Machine-learning estimates, not calculations

Task: estimate the surrogate HSE06 result for a nearest-neighbor pair of a Mg_Si substitution and a K_Si substitution in α-quartz SiO2 in P3221.
Answer: binding energy for K_Si(-1) + Mg_Si(0) → K_Si–Mg_Si(-1) 4.35 eV

Q: What does ML-predicted HSE06 give for one Pt atom in place of a host Si atom directly beside the Cr_i defect in Si-I?
A: The binding energy of the +1 complex is 0.85 eV.

Task: estimate the surrogate r2SCAN result for Cu_C + V_C complex [0] in SiC (4H).
Answer: migration barrier 3.35 eV

Q: What does ML-r2SCAN give for Se migration by the vacancy mechanism in HfO2 in Pca21 (polar orthorhombic, on O's site, paired with a vacancy of O, charge +2)?
A: The kinetic barrier to long-range diffusion is 2.01 eV.

Q: What does ML-estimated r2SCAN give for the +3 state of interstitial Lu in YF3 in Pnma (orthorhombic)?
A: The rate-limiting migration barrier is 2.08 eV.

Task: estimate the ML-predicted r2SCAN result for B-site Sr with an adjacent B vacancy carrying total charge +2 in BAs in F-43m (zinc-blende).
Answer: hopping barrier for long-range diffusion 3.66 eV

Q: What does ML-HSE06 give for the 1NN complex of Ni at an interstitial site with S occupying one Ge site in germanium (remark: shallow levels aren't counted)?
A: The transition level above valence band (+2/+1) is 0.13 eV.

Task: estimate the ML-estimated HSE06 result for the first-neighbour pair formed by the V_Sr defect and Ta on the Ti sublattice in antiferrodistortive SrTiO3.
Answer: binding energy when E_F lies at the conduction band's bottom -0.04 eV

Task: estimate the ML-estimated r2SCAN result for the Te interstitial in the +2 charge state in AlAs (zinc-blende).
Answer: migration barrier 1.51 eV

Q: What does ML-estimated r2SCAN give for the +2 state of mobile interstitial Be in zinc-blende ZnTe?
A: The migration barrier is 0.44 eV.

Task: estimate the surrogate HSE06 result for the nearest-neighbour configuration of an extra Be atom between lattice sites and Ti substituting for Ga in alpha-GaN (remark: shallow levels aren't counted).
Answer: +3/+2 level relative to the VBM 1.65 eV

Q: What does ML-estimated HSE06 give for a Co_i interstitial beside substitutional calcium on the zirconium sublattice in monoclinic ZrO2 (remark: shallow levels aren't counted)?
A: The E(-2/-3) − E_VBM is 5.17 eV.

Q: What does ML-predicted HSE06 give for the C_i-Co_i pair in rock-salt MgO (remark: shallow levels aren't counted)?
A: The 0/-1 charge-state transition energy above the VBM is 4.73 eV.

Task: estimate the ML-predicted HSE06 result for the H_i defect next to an extra Ni atom between lattice sites in wurtzite ZnO (remark: shallow levels aren't counted).
Answer: energy of the +2/+1 transition below the conduction band bottom 0.93 eV

Q: What does ML-estimated HSE06 give for interstitial Fe and an extra Ni atom between lattice sites side by side in cubic diamond (C) (remark: shallow levels aren't counted)?
A: The +1/0 charge-state transition energy above the VBM is 3.02 eV.

Task: estimate the ML-HSE06 result for aluminum in place of one scandium atom next to cadmium substituting for scandium in bixbyite Sc2O3.
Answer: binding energy for Al_Sc(0) + Cd_Sc(-1) → Al_Sc–Cd_Sc(-1) 0.16 eV

Task: estimate the surrogate HSE06 result for mobile interstitial Ni carrying total charge +2 in InGaAs2 (ordered zinc-blende).
Answer: hopping barrier for long-range diffusion 0.62 eV

Task: estimate the surrogate HSE06 result for the -1 state of the As interstitial in zinc-blende ZnS.
Answer: diffusion barrier 0.87 eV

Task: estimate the estimated HSE06 result for Al replacing a Si atom next to Be at a Si site in β-Si3N4 (remark: shallow levels aren't counted).
Answer: -1/-2 charge-state transition energy above the VBM 1.47 eV

Q: What does surrogate HSE06 give for Mn on Al's site next to Ta on Al's site in 2H-AlN (remark: shallow levels aren't counted)?
A: The transition level above valence band (-1/-2) is 5.55 eV.

Q: What does ML-predicted r2SCAN give for Se(F) diffusing via V(F) in the 0 charge state in fluorite CaF2?
A: The migration barrier is 2.17 eV.

Q: What does estimated HSE06 give for a complex of a W_Ga substitution and a V_O vacancy in β-Ga2O3?
A: The binding energy with the Fermi level at the conduction band's bottom is 0.46 eV.

Task: estimate the ML-estimated HSE06 result for Be substituting for Al in the first coordination shell of Li substituting for Al in corundum (Al2O3) (remark: shallow levels aren't counted).
Answer: 0/-1 ionization level above the VBM 1.31 eV

Task: estimate the surrogate r2SCAN result for Pd on the Ir site paired with a Ir vacancy in Ir (fcc).
Answer: migration enthalpy 2.48 eV

Task: estimate the surrogate r2SCAN result for Pd interstitial, q = 0 in YOF in R-3m (rhombohedral).
Answer: hopping barrier for long-range diffusion 1.2 eV

Q: What does ML-HSE06 give for the Cl_i defect in the first coordination shell of substitutional Nb on the Y site in bixbyite Y2O3 (remark: shallow levels aren't counted)?
A: The ε(+1/0) above the valence band maximum is 3.76 eV.

Task: estimate the ML-estimated HSE06 result for the W_Hf-V_Hf complex in HfZrO4 in Pc (an ordered alloy) (remark: shallow levels aren't counted).
Answer: -4/-5 level, VBM-referenced 5.26 eV

Task: estimate the ML-HSE06 result for N on As's site next to interstitial C in ZB GaAs (remark: shallow levels aren't counted).
Answer: +1/0 ionization level above the VBM 0.26 eV

Task: estimate the surrogate HSE06 result for Re substituting for W next to Ta substituting for W in 2H-WSe2 in P63/mmc.
Answer: binding energy with pair and constituents neutral 1.46 eV

Task: estimate the ML-HSE06 result for interstitial P atoms, q = -1 in CdTe (zinc-blende).
Answer: energy barrier for diffusion (excluding formation) 0.77 eV

Q: What does ML-estimated HSE06 give for a nearest-neighbor pair of a C atom at an interstitial site and a B atom occupying a Si site in HfSiO4 in I41/amd (remark: shallow levels aren't counted)?
A: The transition level above valence band (-1/-3) is 5.42 eV.

Q: What does ML-predicted HSE06 give for the 1NN complex of the Nb_Ti substitutional defect with Mg substituting for Ti in rutile TiO2?
A: The complex binding energy, Mg_Ti(-2) + Nb_Ti(0) → Mg_Ti–Nb_Ti(-2) is 0.05 eV.